formula, space group, theory, ħω_p (max) [eV]
SrNb2F11, Ibam, ML-DFT-r2SCAN, 0.34
CsAu3Si2, Pmmn, ML-DFT-r2SCAN, 4.46
Ca8CuMo4Au3, R-3, ML-DFT-r2SCAN, 2.35
Tl6Y3Pd, P-1, ML-DFT-r2SCAN, 3.56
YbMnCu, P-62m, ML-DFT-r2SCAN, 2.68
TaTi8Ni3RhAu, I-4m2, ML-DFT-r2SCAN, 2.70
ScMg5Pd6, P2/m, ML-DFT-r2SCAN, 6.10
Zr3Al2V6Cu5, R3m, ML-DFT-r2SCAN, 1.87
SrAl2Si2, I4/mmm, ML-DFT-r2SCAN, 4.91
CsAu4Ga4, I4/m, ML-DFT-r2SCAN, 4.18
Sc2Pd6Ga3, R-3c, ML-DFT-r2SCAN, 3.43
Sc2GaN, R-3m, ML-DFT-r2SCAN, 5.00
Ti4V, I4/mmm, ML-DFT-r2SCAN, 3.78
Fe2Zn6Ga, Fmmm, ML-DFT-r2SCAN, 5.25
Au3LaIn2, Pmc21, ML-DFT-r2SCAN, 3.95
Mg4NiPb, Immm, ML-DFT-r2SCAN, 4.31
Hf2S2Ru, I4/mmm, ML-DFT-r2SCAN, 5.22
PdFe4Al5, P4/mmm, ML-DFT-r2SCAN, 3.46
Sc2NiAu, P4/mmm, ML-DFT-r2SCAN, 6.25
FeNi8GeSb2, Cm, ML-DFT-r2SCAN, 3.38
Fe34Ni27IrRh, I4mm, ML-DFT-r2SCAN, 5.03
TbAuCu, P63mc, ML-DFT-r2SCAN, 4.72
CaAg4Zn5, P4/mmm, ML-DFT-r2SCAN, 7.45
Rh4NbGe, R-3m, ML-DFT-r2SCAN, 4.44